This document contains no calculations or measurements, only machine-learned estimates of what each named method would give. Some random noise has been added.

For one Ag atom in an interstitial position where YGa6 (relaxed from COD 1523759) meets SiGe(100) (remark: an idealized interface), the interface segregation energy at the estimated r2SCAN level of theory is -2.0 eV.
Modelling interstitial Cl at the interface that Ge(100) forms with Bi (remark: an idealized interface) with estimated r2SCAN, one finds that the interfacial segregation energy (energy at the preferred interface site, taking the semiconductor interior as zero) is -3.0 eV.
Q: What is the estimated r2SCAN bulk-to-interface segregation energy for a single Nb interstitial at the interface between Ta3Au and Si(110) (remark: an idealized interface)? A: -2.6 eV.
Within estimated r2SCAN, the dopant segregation energy for the Na interstitial in the interfacial region of YPt2/Si(110) (remark: an idealized interface) comes to -1.2 eV.
